Compound; Space group; System; Theory; Remark; Result
CrFeSbO6; P-31c; -; ML-r2SCAN+U; -; effective mass of holes 3.05 m_0
Cd2TeSe; P-4m2; Li on Cd's site; ML-DD-RSH-CAM; further charges may be stable; trap level Et − Ev (0/-1) 0.07 eV
HfIr2; Cmmm; -; ML-r2SCAN; -; predicted VBM–CBM gap 0.00 eV
P6_3/mmc Mg(10-11) on top of Fm-3m Cs2GeF6(111); -; -; ML-r2SCAN+rVV10 with HSE06 band edges; this method failed a lab check; Ec − EF at the interface 1.14 eV
PtS2; R-3m; interstitial H; ML-HSE06; further charges may be stable; trap level Et − Ev (0/-1) 1.63 eV
HfZr7Ge5 (100) surface; F-43m, cubic; -; ML-r2SCAN; -; surface energy 1.76 J/m^2
KZnNi3Sb3 (11-22) surface; P-6m2, hexagonal; -; ML-r2SCAN; -; surface energy 0.55 J/m^2
amorphous As33Bi11Ge28Te28; -; -; ML-r2SCAN+D3; a learned potential made the glass; predicted band gap (tail states excluded) 1.10 eV
TiNb3O6; R-3, rhombohedral; substitutional nitrogen on the oxygen site (N_O); ML-r2SCAN with HSE06 band edges; further charges may be stable; trap level Et − Ev (+1/0) 0.11 eV
R-3m Sb(0001) on top of F-43m ZnSe(110), fit 2; -; -; ML-r2SCAN+rVV10; this method failed a lab check; work of separation (WoS) 0.26 J/m^2
two-layer Y3IrSe8 slab; -; -; ML-r2SCAN+rVV10; this method failed a lab check; reversible work of separation per unit interface area 0.356 J/m^2
ScAl3As4; P-43m, cubic; vacant aluminum site (Va_Al), in the growth that favours it most; ML-r2SCAN with HSE06 band edges; further charges may be stable; formation energy for EF in the middle of the band gap 2.89 eV
SiGe with an amorphous Y2O3 overlayer; -; -; ML-r2SCAN with hybrid band edges; "a learned potential made the glass; this method failed a lab check"; CBM of the insulator relative to the semiconductor 1.87 eV
NaSr2OsO6; P21/c; (111) surface; ML-r2SCAN; -; work function 4.45 eV
Cs2Sr3Cl8; C2/m, monoclinic; -; ML-r2SCAN+rVV10; -; effective mass of holes 10.1 m_0
Zr6Ni7Sn6; P-4m2, tetragonal; -; ML-r2SCAN; -; E_f -0.64 eV atom⁻¹
Ti27Tl2O47 (112) surface; Cmcm, orthorhombic; from the bulk band edges; ML-r2SCAN+U; -; ionisation energy 4.28 eV
Ni3Al9O16; P222_1, orthorhombic; -; an ML model of an optimally tuned hybrid; -; predicted VBM–CBM gap 2.93 eV
PbBi3; R-3m, rhombohedral; -; ML-r2SCAN; -; αV/3 at 300 K 15.5 ppm/K
La3Pd3Si (100) surface; C2/m, monoclinic; -; ML-r2SCAN+rVV10; -; surface energy 1.04 J/m^2
AlGaN2(000-1) contacted by Au2Ga; -; -; ML-r2SCAN; -; interfacial energy 1.34 J/m^2
CoIr3; Pm-3m, cubic; Co–Ir antisite pair, charge: 0; ML-r2SCAN; -; site-exchange energy for two neighboring atoms 0.07 eV
CsBZr8; P-6, hexagonal; -; ML-r2SCAN+rVV10; -; bulk modulus B 50.1 GPa
Rb2LiPbBr5; Amm2, orthorhombic; -; ML-r2SCAN+rVV10; -; electron band mass 0.64 m_0
MgV3(P2O7)2; P21/c; -; ML-r2SCAN+U and HSE06; -; static dielectric constant 6.29
Li2Hf5Mo3O20; Pnc2, orthorhombic; -; ML-r2SCANh; -; E_f -2.96 eV atom⁻¹
Sc2GeO4Se; Pbcm, orthorhombic; -; ML-r2SCAN; -; electronic part of the relative permittivity (εel) 5.43
Cs2Si2TeP2O12 (010) surface; Cm, monoclinic; from the bulk band edges; ML-HSE06; -; ionisation energy 7.74 eV
SrIrZn2In; P4/mmm; -; ML-r2SCAN; -; plasma energy ħω_p 3.29 eV
amorphous As6Ge5Se13Te76; -; -; ML-r2SCAN with HSE06's shift; "a learned potential made the glass; this method failed a lab check"; predicted Tauc bandgap Eg 0.61 eV
amorphous B19Fe57P18Zr6; -; -; ML-r2SCAN; a learned potential made the glass; E_form -0.18 eV atom⁻¹
amorphous As21Ge10Sb16Se53; -; -; ML-r2SCAN+D3; a learned potential made the glass; E_form -0.10 eV atom⁻¹